ML-r²SCAN gives monoclinic PtCuAl (C2/m) an interband ε2 (5 eV) of 6.78.
ML-r²SCAN predicts that rhombohedral Ta6Nb (R-3) has an interband ε2 (5 eV) of 16.6.
ML-r²SCAN predicts that cubic ZrCo4Cu (F-43m) has an interband ε2 (5 eV) of 9.2.
ML-r²SCAN predicts that tetragonal Pd9InGa2 (P4/mmm) has an interband ε2 (5 eV) of 5.55.